Estimates for ideal, clean interfaces

[ML-estimated r2SCAN+rVV10] film of P41212 TeO2(100) on R-3m RbHoO2(10-14): work of separation = 0.96 J/m²
[ML-estimated r2SCAN+rVV10] film of Fd-3m LaPt2(100) on P-43m Cu3NbSe4(100) (remark: this method failed a lab check: work of separation): work of separation = 1.77 J/m²
[ML-estimated r2SCAN+rVV10] Pnma Co2Si(001) on R-3m LaSb5O12(10-14) (remark: this method failed a lab check: work of separation): work of separation = 1.8 J/m²
[ML-estimated r2SCAN+rVV10] film of Fm-3m Rb2S(110) on Pnma LaCrO3(100): work of separation = 0.95 J/m²
[ML-estimated r2SCAN+rVV10] film of C2/c NdNbO4(22-1) on P-3m1 Sm2O2S(0001): work of separation = 1.87 J/m²
[ML-estimated r2SCAN+rVV10] film of F-43m InSb(100) on R-3m SrCN2(01-12): work of separation = 0.38 J/m²
[ML-estimated r2SCAN+rVV10] B-terminated aluminium diboride-structured NbB2(0001) covered by Al3Sc(111) (remark: this method has passed no lab check, and failed one on pairs that react): work of separation = 3.11 J/m²
[ML-estimated r2SCAN+rVV10] I-42d ZnSnAs2(101) on F-43m InAs(110): work of separation = 0.83 J/m²